Properties predicted by machine learning for possibly hypothetical materials (not simulated directly)

According to ML-r2SCAN, Ba5Si20S18O27 (C2/m, no. 12) has a bulk modulus of 34.6 GPa.

At the ML-r²SCAN+rVV10 level, a NbC(100) contact to 1L-MoSi2N4 shows a unrelaxed work of separation of 0.46 J/m².